Cr3Al5 in Cmmm by ML-r²SCAN -> highest plasma frequency 3.3 eV
Ca18Y12Al5Zn25 in Cmcm by ML-r²SCAN -> highest plasma frequency 2.5 eV
AuZn14Al in Amm2 by ML-r²SCAN -> highest plasma frequency 8.0 eV
Cu2Co5Cr in Pbam by ML-r²SCAN -> highest plasma frequency 4.6 eV
Mg3Fe3SnPd3Rh10 in R-3m by ML-r²SCAN -> highest plasma frequency 4.2 eV
V4PtAl in P4/mmm by ML-r²SCAN -> highest plasma frequency 4.1 eV
Ba6MgIn3Ge6Sb2Pd4 in Pmm2 by ML-r²SCAN -> highest plasma frequency 3.4 eV
AuAs2Te in P2/m by ML-r²SCAN -> highest plasma frequency 8.9 eV
Sc2TiGaC in P4/mmm by ML-r²SCAN -> highest plasma frequency 3.0 eV
Cr3NiP4 in Pm by ML-r²SCAN -> highest plasma frequency 2.3 eV
MoPd2In6 in C2/m by ML-r²SCAN -> highest plasma frequency 3.9 eV
Hg3B2 in P4/mbm by ML-r²SCAN -> highest plasma frequency 6.0 eV
YMg3Pd2 in Pmc21 by ML-r²SCAN -> highest plasma frequency 4.8 eV
Ta3Ru4Al in P4/mmm by ML-r²SCAN -> highest plasma frequency 4.9 eV
VCo5Pt6 in Cmmm by ML-r²SCAN -> highest plasma frequency 4.9 eV
LiMn5Br12 in C2/m by ML-r2SCAN+U+rVV10 -> highest plasma frequency 0.8 eV